1. Pb(111) deposited on SrHfO3(001): ML-r2SCAN+rVV10 with HSE06 band edges barrier height ΦBn 2.1 eV
2. tetragonal Ga2SiTe5 (P43, no. 78), (110) facet: ML-r2SCAN+rVV10 γ_surf 0.4 J/m^2
3. CaLaAgSeS2 (Imm2), Cl on S's site: ML-DD-RSH-CAM (remark: further charges may be stable) ε(+1/0) − Ev 2.5 eV
4. 1L-MoTe2 contacted by Hf(10-10): ML-r2SCAN+rVV10 with HSE06 band edges (remark: this method failed a lab check) barrier height ΦBn 0.7 eV
5. monoclinic NaMgCr2F9 (P21/c, no. 14): ML-r2SCAN+U valence-band hole effective mass 29 m₀
6. Hf on ZnSe(001): ML-r²SCAN interface energy E_int -0.3 J/m^2
7. TiAl(101) deposited on ScPO4(100): ML-r2SCAN+rVV10 with HSE06 band edges barrier height ΦBn 1.8 eV
8. Y3ScIr8 (I-42m): ML-r²SCAN room-temperature resistivity 100 μΩ·cm
9. rhombohedral CuMg4AlO6 (R-3m, no. 166), (01-12) facet: ML-r2SCAN+U ionisation energy 4.2 eV
10. a-Hf19.4B7.8Al4.2Zr3.9O64.7: ML-r2SCAN with HSE06's shift (remark: a learned potential made the glass; this method failed a lab check) predicted optical gap E_opt from Tauc extrapolation 5.5 eV
11. amorphous Si57Al29La14 oxide: ML-r²SCAN (remark: a learned potential made the glass) formation energy per atom -3.1 eV atom⁻¹
12. W(110) deposited on WO3(−101): ML-r2SCAN+rVV10 with HSE06 band edges barrier height ΦBn -0.1 eV
13. elemental silver, Si as a dilute alloying solute: ML-r²SCAN solution energy E_sol (elemental solute reference) 0.9 eV
14. a-Si24.1Al10.7Y3.4O46.3N15.4: ML-r²SCAN (remark: a learned potential made the glass) formation energy per atom -2.5 eV atom⁻¹
15. amorphous Si60Al26La14 oxide: ML-r2SCAN+rVV10 (remark: a learned potential made the glass) modulus of elasticity 76 GPa
16. Re(0001) deposited on Li2SiO3(100): ML-r2SCAN+rVV10 with HSE06 band edges barrier height ΦBn 3.1 eV
17. hexagonal NaCdAlF6 (P6322, no. 182), aluminum–cadmium anti-site defect pair, charge: 0: ML-r²SCAN antisite pair formation energy (nearby sites) 1.9 eV
18. amorphous titanium-arsenic (13 at.% Ti and 87 at.% As): ML-r2SCAN+rVV10 (remark: a learned potential made the glass) formation energy per atom -0.1 eV atom⁻¹
19. tetragonal Hf4RhCu (P4/mmm, no. 123): ML-r2SCAN+rVV10 ΔHf -0.4 eV atom⁻¹
20. La2O2Se(01-11) on top of Cu2HgGeS4(103): ML-r2SCAN+rVV10 (remark: this method failed a lab check) work of separation 0.6 J/m^2
21. tetragonal SrZrN2 (P4/nmm, no. 129): ML-DD-r2SCANH with spin-orbit coupling predicted E_gap 2.6 eV
22. tetragonal LaCuSSe (P4/nmm, no. 129), copper–lanthanum anti-site defect pair, charge: 0: ML-r²SCAN antisite pair formation energy (nearby sites) 4.1 eV
23. orthorhombic Rb2Te3 (Pnma, no. 62), Sb_Te defect, optimal growth conditions for forming the defect: ML-r2SCAN+rVV10 with HSE06 band edges (remark: further charges may be stable) E_form (EF at midgap) 0.6 eV
24. interface of GaAs1−xSbx (x = 0.75) with In0.1875Al0.8125As0.75Sb0.25 on InP(001): ML-HSE06+SOC (remark: this method failed a lab check) valence band offset Ev(first layer) − Ev(second layer) 0.8 eV